Si(111) covered by ErBi, with segregated Mo; ML-r2SCAN with HSE06 band edges (remark: this method failed a lab check; 4f levels left out); electron barrier 0.45 eV
ZnS(001) covered by Pt7Cu; ML-r2SCAN with HSE06 band edges (remark: this method failed a lab check); electron barrier 1.57 eV